{"compound": "a-Ta2Zr2O9/Si3Ge interface", "method": "ML-r2SCAN with hybrid band edges", "remark": "a learned potential made the glass; this method failed a lab check", "conduction band offset (Ta2Zr2O9 relative to Si3Ge) [eV]": 1.04}
{"compound": "a-Y0.8Zr0.2O1.6/InAs interface", "method": "ML-r2SCAN with hybrid band edges", "remark": "a learned potential made the glass; this method failed a lab check", "conduction band offset (Y0.8Zr0.2O1.6 relative to InAs) [eV]": 3.20}
{"compound": "a-Nb0.7Mg0.3O2.05/GaN interface", "method": "ML-r2SCAN with hybrid band edges", "remark": "a learned potential made the glass; this method failed a lab check", "conduction band offset (Nb0.7Mg0.3O2.05 relative to GaN) [eV]": 1.04}
{"compound": "amorphous Al0.6Mg0.4O1.3 on monolayer MoTe2", "method": "ML-r2SCAN with hybrid band edges", "remark": "a learned potential made the glass; this method failed a lab check", "conduction band offset (Al0.6Mg0.4O1.3 relative to MoTe2) [eV]": 2.09}
{"compound": "amorphous Ga0.5Si0.5O1.27N0.32 on GaAs", "method": "ML-r2SCAN with hybrid band edges", "remark": "a learned potential made the glass; this method failed a lab check", "conduction band offset (Ga0.5Si0.5O1.27N0.32 relative to GaAs) [eV]": 1.39}
{"compound": "a-Si0.8Hf0.2O2/Ge interface", "method": "ML-r2SCAN with hybrid band edges", "remark": "a learned potential made the glass; this method failed a lab check", "conduction band offset (Si0.8Hf0.2O2 relative to Ge) [eV]": 4.17}
{"compound": "a-Ti0.6Si0.4O2/InP interface", "method": "ML-r2SCAN with hybrid band edges", "remark": "a learned potential made the glass; this method failed a lab check", "conduction band offset (Ti0.6Si0.4O2 relative to InP) [eV]": 1.95}
{"compound": "a-Al0.7Ga0.3O1.29N0.14/GaN interface", "method": "ML-r2SCAN with hybrid band edges", "remark": "a learned potential made the glass; this method failed a lab check", "conduction band offset (Al0.7Ga0.3O1.29N0.14 relative to GaN) [eV]": 1.60}
{"compound": "amorphous Sc0.7Mg0.3O1.35 on monolayer WSe2", "method": "ML-r2SCAN with hybrid band edges", "remark": "a learned potential made the glass; this method failed a lab check", "conduction band offset (Sc0.7Mg0.3O1.35 relative to WSe2) [eV]": 2.36}
{"compound": "a-La0.5Ti0.5O1.5N0.17/ML WSe2 interface", "method": "ML-r2SCAN with hybrid band edges", "remark": "a learned potential made the glass; this method failed a lab check", "conduction band offset (La0.5Ti0.5O1.5N0.17 relative to WSe2) [eV]": 1.87}
{"compound": "a-Mg0.6Sc0.4O1.2/GaN interface", "method": "ML-r2SCAN with hybrid band edges", "remark": "a learned potential made the glass; this method failed a lab check", "conduction band offset (Mg0.6Sc0.4O1.2 relative to GaN) [eV]": 1.37}
{"compound": "amorphous Ti0.7Al0.3O1.85 on GaN", "method": "ML-r2SCAN with hybrid band edges", "remark": "a learned potential made the glass; this method failed a lab check", "conduction band offset (Ti0.7Al0.3O1.85 relative to GaN) [eV]": 0.94}
{"compound": "amorphous Lu0.6Ga0.4O1.09N0.27 on 4H-SiC", "method": "ML-r2SCAN with hybrid band edges", "remark": "a learned potential made the glass; this method failed a lab check", "conduction band offset (Lu0.6Ga0.4O1.09N0.27 relative to 4H-SiC) [eV]": -0.37}
{"compound": "a-AlYO3/SiGe interface", "method": "ML-r2SCAN with hybrid band edges", "remark": "a learned potential made the glass; this method failed a lab check", "conduction band offset (AlYO3 relative to SiGe) [eV]": 2.21}
{"compound": "a-P0.7Al0.3O2.2/4H-SiC interface", "method": "ML-r2SCAN with hybrid band edges", "remark": "a learned potential made the glass; this method failed a lab check", "conduction band offset (P0.7Al0.3O2.2 relative to 4H-SiC) [eV]": 3.79}